Surrogate-model predictions.

ML-r2SCAN+rVV10 run on amorphous Si64Y21Ba15 oxide (remark: a learned potential made the glass) finished: Young's modulus = 68 GPa